Estimates for ideal, clean interfaces

tetragonal YSi2(001) covered by tetragonal Sn(110)
functional: ML-r2SCAN+rVV10
W_sep: 1.5 J m⁻²

tetragonal Ti5Si4(101) covered by CsCl-type HoRh(100)
functional: ML-r2SCAN+rVV10
W_sep: 4.2 J m⁻²

rhombohedral LiPb(01-12) covered by orthorhombic NbB(111)
functional: ML-r2SCAN+rVV10
W_sep: 1.9 J m⁻²

P6/mmm TaB2(10-12) on P21/c Ba2Bi2O5(100)
functional: ML-r2SCAN+rVV10
remark: this method failed a lab check: work of separation
W_sep: 1.9 J m⁻²

Cmce CoGe2(110) on Fm-3m Ar(111)
functional: ML-r2SCAN+rVV10
remark: this method failed a lab check: work of separation
W_sep: 0.2 J m⁻²

γ-Sr2GeSe4(010) covered by monoclinic As2Te3(001)
functional: ML-r2SCAN+rVV10
W_sep: 0.4 J m⁻²

tetragonal BaMoO4(001) covered by hexagonal Ti(10-11)
functional: ML-r2SCAN+rVV10
remark: this method failed a lab check: work of separation
W_sep: 2.5 J m⁻²

interface between TiN(001) and O-terminated PdCoO2(0001)
functional: ML-r2SCAN+rVV10
remark: this method has passed no lab check, and failed one on pairs that react
W_sep: 3.6 J m⁻²

tetragonal MgF2(100) covered by cubic Ir(110)
functional: ML-r2SCAN+rVV10
remark: this method failed a lab check: work of separation
W_sep: 0.6 J m⁻²

cubic KZnF3(100) covered by monoclinic Pt3Si(110)
functional: ML-r2SCAN+rVV10
remark: this method failed a lab check: work of separation
W_sep: 1 J m⁻²

Pm-3m HfRu(111) on Fm-3m Au(100)
functional: ML-r2SCAN+rVV10
W_sep: 3.5 J m⁻²

trirutile MgSb2O6(001) covered by hexagonal VB2(10-12)
functional: ML-r2SCAN+rVV10
remark: this method failed a lab check: work of separation
W_sep: 3.6 J m⁻²